Mn$_2$La$_4$O (I4$_1$/amd, tetragonal) by ML-r²SCAN+rVV10 => E$_{coh}$ per atom 4.62 eV/atom
Ni$_4$Ir$_7$Ru (P$\bar{1}$, triclinic) by ML-DFT (r2SCAN) => magnetization 0.172 T
HfY$_2$K$_2$S$_6$ (C2/m, monoclinic) by ML-r²SCAN+rVV10 shifted to the HSE06 gap => RI at 589 nm 2.34
In$_3$BiTe$_6$ (Cm, monoclinic) by ML-r²SCAN+rVV10 => hole effective mass along [001] 0.80 m₀
CaSnTeRu$_2$O$_8$ (R3, rhombohedral) by ML-hybrid DFT (HSE06) => birefringence 0.411
La3Mg3InZn2 (Amm2) by ML-DFT (r2SCAN) => product of resistivity and electron mean free path along the least favourable axis 40.1 ×10⁻¹⁶ Ω m²
ScMg$_2$Te$_2$ (Cmmm, orthorhombic) by ML-DFT (r2SCAN) => ε$_2$ at 1.5 eV excluding the intraband (Drude) term 6.09
Zn$_3$NiCu$_{10}$Pd$_2$Sb$_2$ (I4/mmm, tetragonal) by ML-DFT (r2SCAN) => magnetic moment 0.000 μ_B/atom
Al$_2$CaBaSi$_2$ (P$\bar{3}$m1, trigonal) by ML-DFT (r2SCAN) => D(E$_F$) 0.415 per eV per atom
HfZn2Cr2Sr3Sn3 (Imm2) by ML-DFT (r2SCAN) => energy by which FM order is favored over the best competing order -110 meV per magnetic atom
Ti$_2$Co$_4$GePt (Fmmm, orthorhombic) by ML-DFT (r2SCAN) => visible light transmission (VLT) through a 10 nm film 14.0 %
Ca$_{2}$CoHfO$_{6}$ (P2$_{1}$/c) by ML-r²SCAN+U => gap to the next-higher conduction band in the same spin channel 0.01 eV